These calculated values have been blurred a little, so none is exact.

Density functional theory with approximate DFT (r2SCAN) puts the lowest energy found at a separation of 3.64 Å relative to the nearest-neighbor pair (charge state -2) for a N dopant on an O site adjacent to a Ca dopant on a Ga site in monoclinic gallium sesquioxide at -0.48 eV.
The predicted lowest energy found at a separation of 3.73 Å relative to the nearest-neighbor pair (charge state +2) for a S dopant on a N site adjacent to a Ge dopant on a Ga site in gallium mononitride (GaN), using approximate DFT (r2SCAN), is -0.25 eV.
In approximate DFT (r2SCAN), the lowest energy found at a separation of 4.02 Å relative to the nearest-neighbor pair (charge state 0) associated with a Ta dopant on a Hf site adjacent to a N dopant on an O site in baddeleyite-type hafnium(IV) oxide is about 0.47 eV.
System: a N dopant on an O site adjacent to a F dopant on an O site in ordered Hf₀.₅Zr₀.₅O₂ (Pc, monoclinic, alloy with ordered site occupancy); functional: approximate DFT (r2SCAN); lowest energy found at a separation of 3.66 Å relative to the nearest-neighbor pair (charge state 0): -0.09 eV.
Applied to an Y dopant on a Hf site adjacent to a C dopant on an O site in ordered Hf₀.₅Zr₀.₅O₂ (Pc, monoclinic, alloy with ordered site occupancy), approximate DFT (r2SCAN) gives the lowest energy found at a separation of 4.24 Å relative to the nearest-neighbor pair (charge state -3) as about -0.28 eV.
Approximate DFT (r2SCAN) predicts the lowest energy found at a separation of 3.56 Å relative to the nearest-neighbor pair (charge state -2) for a Ti vacancy adjacent to an O vacancy in rutile titanium(IV) oxide (remark: sensitive to the host's soft mode) to be 1.03 eV.
In the approximate DFT (r2SCAN) description of In on Ge's site next to P on Ge's site in diamond-cubic Ge (Fd-3m), the lowest energy found at a separation of 4.01 Å relative to the nearest-neighbor pair (charge state 0) is about 0.4 eV.
Method: approximate DFT (r2SCAN); property: lowest energy found at a separation of 3.9 Å relative to the nearest-neighbor pair (charge state +3); structure: Si on Sc's site next to a vacancy of O in cubic Sc2O3 (Ia-3); value: about 1.40 eV.
The approximate DFT (r2SCAN) number for the lowest energy found at a separation of 4.01 Å relative to the nearest-neighbor pair (charge state -2) of a substitutional Ga impurity adjacent to a substitutional Ga impurity in germanium (Ge) is -0.35 eV.
Note that the approximate DFT (r2SCAN) lowest energy found at a separation of 4.56 Å relative to the nearest-neighbor pair (charge state -3) for an Y dopant on a Zr site adjacent to a Mg dopant on a Zr site in m-zirconium(IV) oxide is about -0.15 eV.
Based on approximate DFT (r2SCAN), the lowest energy found at a separation of 4.3 Å relative to the nearest-neighbor pair (charge state -1) for a vacancy of In next to a vacancy of O in bixbyite In2O3 (Ia-3) is estimated at about 1.68 eV.
